Neural-network predictions.

Within ML-r²SCAN, AgPd(SO4)2 (C2/m, monoclinic) is found to have a CBM effective mass of 2.25 mₑ. Within ML-r2SCAN+U, Fe2TcBiMoO11 (P-1, triclinic) is found to have a CBM effective mass of 6.3 mₑ.